Estimated by a model fitted to DFT

- Fm-3m Ir(110) on Pnma GdAlO3(100): ML-r2SCAN+rVV10 (remark: this method failed a lab check: work of separation) work of separation 2.4 J/m²